Machine-learning estimates, not calculations

monoclinic HfO2, La on Hf's site next to interstitial N / estimated HSE06 / Fermi-level-dependent binding energy at mid-gap: 0.18 eV
4H-SiC, B on C's site next to interstitial N / surrogate HSE06 / stabilization energy of the pair in B_C(-1) + N_i(0) → B_C–N_i(-1): 0.47 eV